Rough figures, taken from calculations and perturbed at random

[approximate r2SCAN] bixbyite In2O3, H(i)^+1: kinetic barrier to long-range diffusion (in all three dimensions) = 0.57 eV
[approximate r2SCAN] hafnon, HfSiO4, Cu interstitial in charge state +1: kinetic barrier to long-range diffusion (along [0 0 1]) = 0.55 eV
[approximate HSE06] SiC [P63mc], +1 state of Al atom at an interstitial site, 4H: migration barrier (within the (0 0 1) plane) = 1.25 eV
[approximate r2SCAN] YF3 [Pnma], +3 state of interstitially diffusing Al, orthorhombic: rate-limiting migration barrier (along [0 1 0]) = 2.23 eV
[approximate HSE06] BN [P63/mmc], C(i) in the 0 charge state, hexagonal, unpaired electrons: 2: migration enthalpy (within the (0 0 1) plane) = 0.38 eV
[approximate r2SCAN] TiO2 [P42/mnm], Ge migration by the vacancy mechanism, rutile, on Ti's site, paired with a vacancy of Ti, charge -4: activation energy for migration (along [0 0 1]) = 1.94 eV
[approximate r2SCAN] germanium, Sn on Ge moving with a neighbouring V_Ge, q = -1, unpaired electrons: 1 (remark: At the lowest form or the saddle a carrier is only weakly bound, and spreads over much of the supercell; The program warned of excitonic_instability at the lowest form or on the highest hop, so an electronic state may not be the lowest): activation energy for migration (in all three dimensions) = 1.09 eV
[approximate r2SCAN] Y2O3 [Ia-3], Fe_i(0), bixbyite, unpaired electrons: 2: migration enthalpy (in all three dimensions) = 0.59 eV
[approximate r2SCAN] WS2 [P63/mmc], Se on S moving with a neighbouring V_S in charge state 0, bulk 2H (remark: At the highest saddle the closed shell isn't the lowest electronic state; If the spin changes on the way, to 2 unpaired electrons, the barrier in r2SCAN could be as low as 3.18 eV; If the spin changes on the way, to 2 unpaired electrons, the barrier in HSE06 could be as low as 3.23 eV): rate-limiting migration barrier (within the (0 0 1) plane) = 3.06 eV
[approximate r2SCAN] GaSb, interstitial Pt atom carrying total charge 0, zinc-blende: migration enthalpy (in all three dimensions) = 0.73 eV
[approximate r2SCAN] LiTaO3, N_O–V_O pair with charge +1, rhombohedral: activation energy for migration (within the (0 0 1) plane) = 2.01 eV
[approximate HSE06] HfZrO4 [Pc], Cu_i(+2), ordered ferroelectric, unpaired electrons: 1: diffusion barrier (along [1 0 0]) = 2.09 eV
[approximate HSE06] GaN [P63mc], interstitial calcium diffusion, wurtzite, charge +2: migration energy (within the (0 0 1) plane) = 1.35 eV
[approximate HSE06] Ga2O3, Pd interstitial [0], β-phase: migration energy (along [0 1 0]) = 0.95 eV
[approximate r2SCAN] Ni, interstitial He atom, fcc: activation energy for migration (in all three dimensions) = 0.19 eV
[approximate r2SCAN] zinc-blende ZnSe, interstitial Si atom with charge 0: hopping barrier for long-range diffusion (in all three dimensions) = 1.36 eV